Estimates from a network trained on simulations for real and hypothetical materials (not simulated directly):

Q: What does ML-r2SCAN give for Ba4Sr4SiGe3 (Fdd2)?
A: The electronic permittivity is 14.6.

Q: What does ML-HSE06 give for Y$_2$OS$_2$ (Immm)?
A: The electronic permittivity is 4.82.

Task: estimate the ML-HSE06 result for Ag$_2$BiAlF$_6$ (C2/m).
Answer: electronic permittivity 3.52

Q: What does ML-r2SCAN give for TlBi(PO4)2 (P-3)?
A: The electronic permittivity by r2SCAN is 3.67.

Q: What does ML-r2SCAN give for RaMg3SnN4 (Cm)?
A: The electronic permittivity by r2SCAN is 6.10.

Task: estimate the ML-HSE06 result for BaCa$_2$PtO$_5$ (P-4b2).
Answer: electronic permittivity 4.35

Q: What does ML-r²SCAN and r²SCAN+rVV10 give for Rb$_2$SnTe$_4$ (Pnma)?
A: The electronic permittivity is 8.9.

Task: estimate the ML-r²SCANh result for AgScSe$_2$ (P2$_1$2$_1$2).
Answer: electronic permittivity 8.6

Q: What does ML-r2SCAN give for MgBeSe$_2$ (I-42d)?
A: The electronic permittivity is 4.97.

Q: What does ML-r2SCAN give for FrAlO$_2$ (Fd-3m)?
A: The electronic permittivity by r2SCAN is 3.15.

Task: estimate the ML-r2SCAN result for RuP2 (Pa-3).
Answer: electronic permittivity by r2SCAN 19.3

Q: What does ML-HSE06 give for AgAl$_5$S$_8$ (P-42m)?
A: The electronic permittivity is 4.60.

Q: What does ML-r²SCAN+U+rVV10 and HSE06 give for CrBrCl$_2$ (C2/m)?
A: The electronic permittivity is 3.86.

Task: estimate the ML-r2SCAN result for potassium ditelluride (Pbam).
Answer: electronic permittivity by r2SCAN 5.55

Task: estimate the ML-r2SCAN result for AlSi$_2$ON$_3$ (P2$_1$/m).
Answer: electronic permittivity 3.62

Task: estimate the ML-r2SCAN result for In$_2$GaAlAs$_4$ (Pc).
Answer: electronic permittivity 10.9